# Approximate values from a learned model for possibly hypothetical materials (not calculations)

Crystal	Space group	Case	Method	Remark	Formation energy at the VBM for charge state 0 [eV]
Cu3GeSe4	Pmn21	Cu vacancy, in the growth that favours it most	ML-r2SCAN with HSE06 band edges	further charges may be stable	0.58
NbSeCl3	P2/c	S on Cl's site, in the growth that favours it most	ML-r2SCAN+rVV10 with HSE06 band edges	further charges may be stable	0.96
Dy2O3 (dysprosium(III) oxide)	No. 56	F_{O}, optimal growth conditions for forming the defect	ML-r2SCAN with HSE06 band edges	further charges may be stable	0.62
InGeTe3	No. 148	F_{Te}, optimal growth conditions for forming the defect	ML-r2SCAN+rVV10 with HSE06 band edges	further charges may be stable	1.39
InGaO3	No. 194	Pr_{Ga}, optimal growth conditions for forming the defect	ML-r2SCAN with HSE06 band edges	further charges may be stable	2.25
GaAlAs2	R3m	Si on Ga's site, in the growth that favours it most	ML-r2SCAN with HSE06 band edges	further charges may be stable	1.19
SrSn(PO4)2	No. 12	O_{i}, optimal growth conditions for forming the defect	ML-r2SCAN with HSE06 band edges	further charges may be stable	3.45
LaPS4	No. 142	Zr_{La}, optimal growth conditions for forming the defect	ML-r2SCAN+rVV10 with HSE06 band edges	further charges may be stable	1.56
YBiO2S	No. 11	As_{S}, optimal growth conditions for forming the defect	ML-r2SCAN with HSE06 band edges	further charges may be stable	1.67
LiCu2SbSe2O	No. 139	Li_{Cu}, optimal growth conditions for forming the defect	ML-r2SCAN with HSE06 band edges	further charges may be stable	0.38
Be2SnGeAs4	No. 82	C_{As}, optimal growth conditions for forming the defect	ML-r2SCAN with HSE06 band edges	further charges may be stable	2.70
Ca5MgTe6	No. 12	Li_{Mg}, optimal growth conditions for forming the defect	ML-r2SCAN+rVV10 with HSE06 band edges	further charges may be stable	0.87